These calculated values have been blurred a little, so none is exact.

Method: approximate DFT-HSE06; property: binding energy of the complex (positive means attraction) for C(As)[1−] + Ga(As)[1−] -> (C(As)-Ga(As))[2−]; structure: C on As's site next to Ga on As's site in zinc-blende GaAs (F-43m); value: about -0.40 eV.
With the approximate DFT-HSE06 functional, the binding energy of the complex (positive means attraction) for Cl(C)[1−] + N(C)[1+] + e⁻ -> (Cl(C)-N(C))[1−] for the Cl–N complex (Cl(C)–N(C)) in 4H-silicon carbide works out to about 0.9 eV.
The binding energy of the complex (positive means attraction) for Ba(Hf)[1+] + Sc(Hf)[1−] -> (Ba(Hf)-Sc(Hf))[0] obtained with approximate DFT-r2SCAN for the Ba–Sc complex (Ba(Hf)–Sc(Hf)) in m-hafnium oxide (remark: the host may rearrange around Ba_Hf–Sc_Hf(0); the host may rearrange around Ba_Hf(+1); a lower state of Ba_Hf(+1) may be missing) is 0.56 eV.
With the approximate DFT-r2SCAN functional, the binding energy of the complex (positive means attraction) for Va(Al)[3−] + Va(O)[2+] -> (Va(Al)-Va(O))[1−] for an aluminum–oxygen divacancy (Va(Al)–Va(O)) in rhombohedral perovskite lanthanum aluminate works out to 1.8 eV.
System: the F–Ti complex (F(O)–Ti(Hf)) in monoclinic hafnium oxide; functional: approximate DFT-HSE06; binding energy of the complex (positive means attraction) for Fermi energy at the conduction band edge: about 0.8 eV.
Note that the approximate DFT-HSE06 binding energy of the complex (positive means attraction) for Fermi energy at the valence band edge for the Si–vacancy complex (Si(Al)–Va(O)) in theta-alumina (remark: Si_Al–v_O(+3) has rearranged away from the named sites) is -0.53 eV.
